The following values are all machine-learning estimates of the named functional's results, rather than calculations or measurements. Some random noise has been added.

Question: For a hafnium interstitial defect adjacent to a boron-for-calcium substitution in CaF2 (Fm-3m), what is the E_b (neutral pair from neutral constituents, > 0 is attractive) in surrogate HSE06? Answer: 3.05 eV.
In surrogate HSE06, the Eb for neutral defects (energy released on pairing) associated with a vacancy of O next to As on Zn's site in InGaZnO4 (P2/m, an ordered alloy) is about 0.5 eV.
Q: What is the surrogate r2SCAN interfacial segregation energy for substitutional B at the interface between WGe2 and Si(110) (remark: an idealized interface)? A: -0.6 eV.
For reference, the surrogate HSE06 binding energy (positive if they attract) (between neutral defects) for a pair made of a Zn-on-Si substitution and a Hf-on-Ge substitution (Zn_Si–Hf_Ge) in zinc-blende GeSi (F-43m, an ordered alloy) is 0.6 eV.
Evaluating the complex binding energy (neutral pair from neutral constituents, isolated defects minus complex) for a F_Ge-Mn_Si pair in zinc-blende SiGe (ordered alloy phase) with surrogate HSE06 gives 2.12 eV.
Surrogate r2SCAN+rVV10 | Rh(111) deposited over a sheet density of 4.4e14 O atoms per cm² on PdCoO2(01-12) (delafossite type) (remark: this method has passed no lab check, and failed one on pairs that react) | relaxed adhesion energy (work per area to split the interface, minimized over which surface keeps the impurity) | 1.53 J m-2
At the surrogate r2SCAN level, the relaxed separation work (lower of the values for leaving the impurity on the film or on the substrate) for an overlayer of Bi(0001) on YOF(0001) (rhombohedral oxyfluoride type) with 8.1e14 B atoms per square centimetre at the buried interface (remark: not checked against measurements) is about 0.09 J m-2.
For the Cd(0001)/LiTaO3(11-20) (lithium niobate type) interface with 6.2e14 atoms/cm² of F (remark: not checked against measurements), the surrogate r2SCAN work of separation (relaxed, with the impurity staying on whichever surface gives the lower energy) is 1.1 J m-2.
With the surrogate r2SCAN functional, the interfacial work of separation (both surfaces relaxed, impurity retained by the one that binds it more strongly) for the Cu(001)/SiO2(101) (α-cristobalite structure) interface with 4.9 atoms/nm² of C (remark: not checked against measurements) works out to about 0.11 J m-2.
Evaluating the incremental interstitial binding energy for the complex formed when an extra Cr atom between lattice sites joins a vacancy decorated with three S on adjacent substitutional sites in Ge (remark: all defects neutral) with surrogate HSE06 gives about 2.2 eV.
Applied to Os(0001) on GeO2(110) (rutile structure) with F impurities at 7.0e14 cm⁻² trapped beneath the film (remark: not checked against measurements), surrogate r2SCAN gives the interfacial work of separation (both surfaces relaxed, impurity retained by the one that binds it more strongly) as about 0.9 J m-2.
What does surrogate r2SCAN give for the relaxed adhesion energy (work per area to split the interface, minimized over which surface keeps the impurity) of the Ag(111)/Ta-terminated TaN(10-12) (tungsten carbide structure) interface with Mn at 0.25 monolayer coverage (remark: not checked against measurements)? about 2.38 J m-2.
Going by surrogate HSE06, the pair binding energy (neutral pair from neutral constituents, isolated defects minus complex) for the Pd–Au complex (Pd_Cu–Au_i) in cuprite red copper oxide should be 1.28 eV.
The work of separation (relaxed separated slabs minus the joined interface, per unit area, with the impurity on its preferred side) for ZnF2(110) (rutile type) coated with Fe(110), with O at a dose of 6.1e14 cm^-2 at the boundary (remark: not checked against measurements), according to surrogate r2SCAN, is 0.7 J m-2.
Checked the surrogate HSE06 defect-defect binding energy for a complex of one Hf atom adsorbed on the sheet and an extra Zn atom on the monolayer at nearest-neighbour separation in ML WSe2 (remark: all defects neutral) and got about 0.5 eV.
